| crystal | symmetry | method | result |
|---|---|---|---|
| Mg2C | Fm-3m | ML-r2SCAN shifted to the HSE06 gap | limiting efficiency of a 0.5-micrometre-thick solar cell based on the direct absorption spectrum 6 % |
| Nb5As4 | I4/m | ML-DFT-r2SCAN | imaginary part of the dielectric function at 633 nm 20 |
| cubic InSb(110) on a cubic Ba2MgWO6(110) substrate, coincidence cell 2 | - | ML-r2SCAN+rVV10 | interface dipole potential 0.8 eV |
| Ba2ZnRuO6 | #225 | ML-DFT-r2SCAN | C44 74 GPa |